{"formula": "AcBiS3", "sg": "P63mc", "xc": "ML-r2SCAN+rVV10 and r2SCAN", "hole polaron binding energy [meV]": 61}
{"formula": "Sc2HgS4", "sg": "P3m1", "xc": "ML-r2SCAN", "hole polaron binding energy [meV]": 55}